None of the values below was calculated or measured; each is a machine-learned estimate of what the named method would yield. Some random noise has been added.

In the case of the W-Se pair (W_{i}–Se_{As}) in zinc-blende AlAs (F-43m), the binding energy (positive if they attract) (between neutral defects) from estimated HSE06 is 0.2 eV.
Estimated HSE06 binding energy (positive if they attract) (between neutral defects) for hydrogen in an interstitial position complexed with zirconium in an interstitial position in cubic boron monoarsenide: 2.14 eV.
For the pair binding energy (positive if bound) for neutral pair from neutral constituents for Bi on Ge's site next to interstitial Sc in alpha-quartz GeO2 (P3121), the estimated HSE06 value is 4.18 eV.
For the association energy for neutral defects (isolated defects minus complex) of a complex of interstitial Au and S-site Se in 2H-tungsten disulfide, estimated HSE06 yields 0.27 eV.
Applied to Cl incorporated on the Te sublattice adjacent to a B interstitial defect (Cl_Te–B_i) in CdTe, estimated HSE06 gives the binding energy (positive if they attract) (between neutral defects) as 1.59 eV.
At the estimated HSE06 level, the E_bind (positive means attraction) for neutral defects for the Mn_i-Al_i complex in cubic yttrium oxide (No. 206) is about 0.8 eV.
As for interstitial Co next to interstitial Mo in cubic Y2O3 (Ia-3), the binding energy (positive if bound) for neutral pair from neutral constituents with estimated HSE06 comes out at 1.45 eV.
If estimated HSE06 is used for Y on Si's site next to interstitial Pd in α-quartz SiO2 (P3221), the resulting binding energy (positive if they attract) (between neutral defects) is about 5.9 eV.
The predicted binding energy (neutral pair from neutral constituents, positive if bound) for Sb on O's site next to interstitial Co in wurtzite ZnO (P63mc), using estimated HSE06, is 2.6 eV.
Property: binding energy of the complex (positive = bound) for neutral defects; system: La on Sn's site next to interstitial Co in alpha-SnO (P4/nmm); estimated HSE06 value: 0.4 eV.
The estimated HSE06 prediction for the E_b (neutral pair from neutral constituents, isolated defects minus complex) of a defect pair of substitutional Cl on the C site and a Cr interstitial defect in 4H-carborundum is 1.3 eV.
[estimated HSE06] The association energy (neutral pair from neutral constituents, isolated defects minus complex) for the complex formed by interstitial Ti and a Mn substitutional on Sn in cassiterite (SnO<sub>2</sub>) is 3.46 eV.
The binding energy (neutral defects, positive means attraction) obtained with estimated HSE06 for the Li_{i}–C_{i} center in quartz-type germania is 2.1 eV.
Density functional theory with estimated HSE06 puts the complex binding energy for neutral pair from neutral constituents (> 0 is attractive) for Se replacing Sb adjacent to Mn replacing Ga (Se_Sb–Mn_Ga) in GaSb at 0.7 eV.
Applied to a Mo–O defect pair (Mo$_{\mathrm{i}}$–O$_{\mathrm{i}}$) in wurtzite ZnO (P6$_{3}$mc, no. 186), estimated HSE06 gives the E$_{b}$ (neutral pair from neutral constituents, positive = bound) as about 4.4 eV.
